TlMg5O(OH)6F5 (Pm) / ML-GW (G0W0@HSE06) / predicted energy band gap: 5.6 eV
C7H18Cl2N4OTcS (P-1) / ML-r2SCAN+rVV10 / hole mass: 23 m₀